Estimated by a model fitted to DFT

{"compound": "monoclinic HfO2", "space_group": "P21/c", "system": "Y_Hf-K_i complex", "method": "estimated HSE06", "complex binding energy, Y_Hf(-1) + K_i(+1) → Y_Hf–K_i(0) [eV]": 0.35}